Surrogate-model predictions

crystal, space group, system, functional, migration barrier [eV]
gallium(III) antimonide, -, "vanadium interstitial migration, neutral", ML-estimated r2SCAN, 0.93
ZnSe, F-43m, "F migration by the interstitial mechanism, zinc-blende, charge +1", ML-estimated r2SCAN, 1.08